None of the values below was calculated or measured; each is a machine-learned estimate of what the named method would yield. Some random noise has been added.

For an Y atom occupying a Ge lattice site neighboring a vanadium atom occupying a Si lattice site in zinc blende SiGe (alloy in an ordered configuration), the binding energy (positive if they attract) (between neutral defects) at the ML-estimated HSE06 level of theory is 3.2 eV.
If you need the relaxed film-substrate work of separation for Rh (001)/B-terminated aluminium diboride-type NbB$_2$ (0001) with chlorine at 0.38 monolayer coverage between film and substrate (remark: this method has passed no lab check, and failed one on pairs that react), ML-estimated r2SCAN+rVV10 gives 1.7 J m-2.
The ML-estimated r2SCAN result for the energy of segregation (dopant at the optimal interface site minus dopant in the semiconductor) of the Sb_Si substitutional defect at the interface of Si (001) with an overlayer of amorphous CaO (remark: an idealized interface; a learned potential made the glass) is about -0.5 eV.
ML-estimated HSE06 predicts the binding energy (positive if they attract) (between neutral defects) for a nitrogen-on-silicon substitution paired with an indium-on-germanium substitution (NSi–InGe) in zinc blende SiGe (F-43m, compositionally ordered alloy) to be 2.0 eV.
Going by ML-estimated HSE06, the binding energy of the complex (isolated defects minus complex) for neutral defects for interstitial scandium next to chlorine on a lattice site (Sc$_\text{i}$–Cl$_\text{Si}$) in Si should be 2.6 eV.
Entry for the interface between Ta (110) and Fe2P-type Pd$_2$Si (10$\bar{1}$1) containing 8.2 atoms of zirconium per square nanometre (remark: not checked against measurements): ML-estimated r2SCAN film-substrate work of separation (including relaxation, with the impurity remaining on the surface where it is more stable) = 3.5 J m-2.
We consider carbon at the arsenic position next to the sulfur interstitial in cubic BAs (F-43m, no. 216), for which the ML-estimated HSE06 pairing energy (> 0 is attractive) for neutral defects is about 3.10 eV.
Note on the Ga-Cl pair (Ga_Si–Cl_i) in elemental silicon: association energy for neutral pair from neutral constituents (energy cost of separating the pair) with ML-estimated HSE06 is 1.3 eV.
With exchange and correlation described by ML-estimated HSE06, the neutral-interstitial binding energy for a complex of one vacancy and two Al on adjoining lattice sites in diamond cubic elemental silicon (Fd-3m) after capturing hafnium at an interstitial site is 2.32 eV.
ML-estimated r2SCAN predicts the interfacial segregation energy for boron occupying one Si site at the buried interface of ScIr (relaxed from COD 1537629)-covered SiGe (110) (remark: an idealized interface) to be 0.0 eV.
Next is phosphorus on a host lattice site sitting between the V$_3$Ge film and the Si (111) surface (remark: an idealized interface), where ML-estimated r2SCAN puts the segregation energy (negative when the best interface site is more stable than a site inside the semiconductor) at -0.8 eV.
When an interface holding nitrogen at a coverage of 1/4 ML between Rh (111) and delafossite-type PtCoO$_2$ (11$\bar{2}$0) (remark: this method has passed no lab check, and failed one on pairs that react) is treated with ML-estimated r2SCAN+rVV10, the relaxed work of separation (impurity left on the energetically preferred surface) is 2.3 J m-2.
Evaluating the binding energy of the complex for neutral pair from neutral constituents (> 0 is attractive) for a defect pair of substitutional Cd and F in an interstitial position (Cd_Ge–Fᵢ) in Ge with ML-estimated HSE06 gives about 1.48 eV.
Here the binding energy of the complex for neutral pair from neutral constituents (positive if bound) for a nearest-neighbor Zn_{i}–N_{Ge} pair in diamond-cubic Ge is given by ML-estimated HSE06 as 2.63 eV.
